According to ML-r2SCAN+rVV10 shifted to the HSE06 gap, GaAlW2S6 [P-31c] has a long-wavelength index of refraction of 3.10. According to ML-r2SCAN+rVV10 shifted to the HSE06 gap, K2HgTeSe [P21/m] has a long-wavelength index of refraction of 2.43. According to ML-r2SCAN+U shifted to the HSE06 gap, Ni(BF4)2 [C2/c, no. 15] has a long-wavelength index of refraction of 1.385. At the ML-r2SCAN shifted to the HSE06 gap level, Ba3ScIrO6 [R-3c] shows a long-wavelength index of refraction of 2.15. At the ML-r2SCAN+rVV10 shifted to the HSE06 gap level, Cs2In2Te3S [Pmmn] shows a long-wavelength index of refraction of 2.37. At the ML-r2SCAN shifted to the HSE06 gap level, Y2Te2O [Cmcm, no. 63] shows a long-wavelength index of refraction of 2.82. According to ML-r2SCAN shifted to the HSE06 gap, Pb4Sn3WO13 [R3m, no. 160] has a long-wavelength index of refraction of 2.31. According to ML-r2SCAN shifted to the HSE06 gap, CaYAlAsO6 [C2/m, no. 12] has a long-wavelength index of refraction of 2.03.